Estimates, from a fitted model

# ML-estimated lattice contribution to the thermal conductivity [W/(m K)]; ML-estimated thermal conductivity κ [W/(m K)]
CaZn2Te2: 1.69 1.82
YTlGeSe4: 0.67 0.65
NdAsO3.95S0.05: 3.91 4.56
Nb6Si5 (niobium silicide): 13.0 17.8
La-Cd compound La3Cd22: 1.10 24.3
In0.64Al0.3Fe0.06Sb (indium aluminum iron antimonide): 3.65 2.97
VNiGe (vanadium nickel germanide): 7.7 5.4
ScBiS3: 1.52 1.11
RuGd0.15Ga2.85 [P42/mnm]: 2.63 6.2
Sb2IS: 0.73 0.88
NaGaS2 (sodium gallium sulfide): 2.64 3.50
Te7Al3GeSb: 0.96 0.72
Ba3AgIrO6 (barium silver iridium oxide): 1.37 1.29
La3DyFe2Co2Pb9: 1.32 6.2
CsP2 (cesium phosphide): 0.72 1.02
FeAs2Te: 4.53 4.85
Nb0.85CoSb0.7P0.3: 5.0 5.6
RuSb3: 3.80 4.72
CuIn0.3Al0.7Te2 (copper indium aluminum telluride): 3.98 2.66
Hf4.39Fe0.61P: 7.0 4.30
Sc2NiAs2 (scandium nickel arsenide): 6.5 5.4
CrSbS4: 2.66 2.43
HfAgBiS4: 0.97 0.72
Ti-Tl-Ru compound TiTlRu2 [Fm-3m, cubic]: 6.8 23.7